Estimated by a model fitted to DFT

With ML-predicted r2SCAN+rVV10, we obtain for a film of cubic HfC(100) on monoclinic Y2Si2O7(010) (remark: this method failed a lab check: work of separation) a work of separation per unit area of 1.41 J/m².
Calculations on a film of SiC(111)B [F-43m] on cubic Tl2PtCl6(111) with ML-predicted r2SCAN+rVV10 yield a work of separation per unit area of 0.9 J/m².
Calculations on a film of tetragonal SrS2(112) on PuBr3-type DyCl3(010) with ML-predicted r2SCAN+rVV10 yield a work of separation per unit area of 0.43 J/m².
With ML-predicted r2SCAN+rVV10, we obtain for a film of orthorhombic PdF4(110) on orthorhombic Pb2OClF(001) a work of separation per unit area of 1.35 J/m².
Calculations on a film of cubic YZn(111) on tetragonal GeO2(101) with ML-predicted r2SCAN+rVV10 (remark: this method failed a lab check: work of separation) yield a work of separation per unit area of 3.42 J/m².
With ML-predicted r2SCAN+rVV10, we obtain for the Zr(0001)/B-terminated Mo2B(001) interface (remark: this method has passed no lab check, and failed one on pairs that react) an interface separation energy of 4.65 J/m².
With ML-predicted r2SCAN+rVV10, we obtain for P-43m Cu3VSe4(110) on P21/m Bi2In4S9(001) a work of separation per unit area of 0.77 J/m².
Calculations on C2/c Ta6S(001) on Fm-3m NaI(110) with ML-predicted r2SCAN+rVV10 (remark: this method failed a lab check: work of separation) yield a work of separation per unit area of 0.68 J/m².
With ML-predicted r2SCAN+rVV10, we obtain for Pnma SrRuO3(010) on P6/mmm YCo5(10-10) a work of separation per unit area of 3.75 J/m².
Calculations on Fm-3m VN(100) on Imma Zn2SnO4(010) [spinel (110)] with ML-predicted r2SCAN+rVV10 (remark: this method failed a lab check: work of separation) yield a work of separation per unit area of 2.44 J/m².
With ML-predicted r2SCAN+rVV10, we obtain for P-6m2 NbN(10-10) on Imma BaAg2(011) a work of separation per unit area of 1.53 J/m².
Calculations on the CuZn(110)/SnO(001) interface with ML-predicted r2SCAN+rVV10 (remark: this method failed a lab check: a work of adhesion's change between two substrates) yield an interface separation energy of 0.81 J/m².